ML-r²SCAN+rVV10 with HSE06 band edges gives cubic InP(100)/cubic SrTiO3(110) a VBM of InP relative to SrTiO3 of 2.50 eV.

ML-r²SCAN+rVV10 with HSE06 band edges gives trigonal MgCl2(0001)/cubic Ba2MgWO6(100), coincidence cell 3 a VBM of MgCl2 relative to Ba2MgWO6 of -2.63 eV.